# Output of a DFT surrogate for possibly hypothetical materials

| Compound | Space group | Theory | Remark | Result |
|---|---|---|---|---|
| Ga₂Ge₃MgRu₈Zn₁₀ | No. 8 | ML-r²SCAN+rVV10 | - | ΔEf -0.21 eV per atom |
| monolayer PtS2 on TaSe2 | - | ML-r²SCAN+rVV10 with HSE06 band edges | this method failed a lab check | Schottky barrier Φn 1.30 eV |
| Al₃Au₁₆InVZr₃ | No. 123 | ML-r²SCAN | - | ΔEf -0.39 eV per atom |
| K4Y3UH4S10 | P-1 | ML-r²SCAN+rVV10 | - | isotopically pure average lattice thermal conductivity at 300 K (r2SCAN, BTE) 1.36 W m-1 K-1 |
| amorphous Ba–La–Ti–O (28.7 at.% Ba, 11.7 at.% La, 4.5 at.% Ti and 55.2 at.% O) | - | ML-r²SCAN+rVV10 | a learned potential made the glass | density ρ 5.51 g/cc |
| tetragonal Zr₃Si(100) deposited on rhombohedral Sb₂Te₃(0001) | - | ML-r²SCAN+rVV10 with HSE06 band edges | this method failed a lab check | Schottky barrier Φn 0.01 eV |
| Ti2FeCr2Rh3B2 | Pbam | ML-r²SCAN | - | predicted electronic band gap 0.00 eV |
| Ga4SbP3 | Amm2 | ML-DD-r²SCANH with spin-orbit coupling | - | predicted electronic band gap 0.95 eV |
| Al₃Rh₄Ta | No. 123 | ML-r²SCAN | - | bare plasma frequency ωpl 4.72 eV |
| Cu₂Sb/Si(111), with segregated Be | - | ML-r²SCAN | - | γ_int 0.51 J/m^2 |
| amorphous Al–Si–O–N (21.2 at.% Al, 19.5 at.% Si, 36.2 at.% O and 23.1 at.% N) | - | an ML model of a learned potential | - | density ρ 2.83 g/cc |
| Co₂Mn₅ | No. 166 | ML-r²SCAN, quasi-harmonic to first order | - | r²SCAN orientation-averaged coefficient of linear thermal expansion at 300 K 13.2 ppm/K |